Estimated by a model fitted to DFT

- CdTe, vacancy-mediated fluorine diffusion on the tellurium sublattice, 1- charge state: ML-estimated HSE06 migration barrier 1.76 eV
- bixbyite Y₂O₃, Tiᵢ diffusion, 3+ charge state: ML-estimated r2SCAN migration barrier 1.95 eV
- ZnO (P63mc), Br migration by the interstitial mechanism, wurtzite, charge +3: estimated r2SCAN migration barrier 0.92 eV
- 3C-SiC, Nᵢ diffusion, 3+ charge state: ML-predicted r2SCAN migration barrier 2.51 eV
- ZnSe (F-43m), Fe migration by the vacancy mechanism, zinc-blende, on Zn's site, paired with a vacancy of Zn, charge -1: ML-r2SCAN migration barrier 1.37 eV
- rhombohedral YOF, Zrᵢ diffusion, neutral charge state: estimated HSE06 migration barrier 1.94 eV
- diamond-cubic C, vacancy-mediated tellurium diffusion on the carbon sublattice, 2+ charge state: estimated r2SCAN migration barrier 11.3 eV
- zircon-type ZrSiO₄, Alᵢ diffusion, 1+ charge state: ML-estimated r2SCAN migration barrier 1.27 eV